Crystal & Space group & Theory & Elastic constant C$_{44}$ [GPa] \\
\hline
V2Pd4HgAl & P-3m1 & ML-DFT-r2SCAN & 33 \\